Estimates for ideal, clean interfaces

cubic Al(100)/monoclinic Co2Al9(001) stack | ML-estimated r²SCAN+rVV10 | ideal work of separation: 2.7 J m⁻²
P21/c LaTaO4(100) on Fd-3m La2Zr2O7(110) | ML-estimated r²SCAN+rVV10 | ideal work of separation: 1.3 J m⁻²
R-3m Sb2Te3(0001) on F-43m ZnS(111)A | ML-estimated r²SCAN+rVV10 | ideal work of separation: 0.3 J m⁻²
cubic Cs(111)/orthorhombic TaNi3(001) stack | ML-estimated r²SCAN+rVV10 | ideal work of separation: 1 J m⁻²
orthorhombic Sr3As4(110)/cubic CoCr2O4(100) stack | ML-estimated r²SCAN+rVV10 | ideal work of separation: 1.9 J m⁻²
Cmcm TiSi2(001) on P-3m1 SrMg2Sb2(10-11) | ML-estimated r²SCAN+rVV10 (remark: this method failed a lab check: work of separation) | ideal work of separation: 0.8 J m⁻²
P63/mmc Zr2InN(0001) on R-3c AlF3(0001) | ML-estimated r²SCAN+rVV10 (remark: this method failed a lab check: work of separation) | ideal work of separation: 1.8 J m⁻²
RuAl(110) bonded to V2O5(001) | ML-estimated r²SCAN+rVV10 (remark: this method failed a lab check: a work of adhesion's change between two substrates) | ideal work of separation: 1.4 J m⁻²
orthorhombic PtSi(100)/hexagonal MgB2(10-10) stack | ML-estimated r²SCAN+rVV10 | ideal work of separation: 3.4 J m⁻²
I4/mmm VNi3(001) on I41/amd MoB(001) | ML-estimated r²SCAN+rVV10 | ideal work of separation: 5.9 J m⁻²
cubic PrB6(111)/rhombohedral RbTmO2(0001) stack | ML-estimated r²SCAN+rVV10 (remark: this method failed a lab check: work of separation) | ideal work of separation: 0.4 J m⁻²
hexagonal HfB2(10-11)/cubic SrS(100) stack | ML-estimated r²SCAN+rVV10 (remark: this method failed a lab check: work of separation) | ideal work of separation: 1 J m⁻²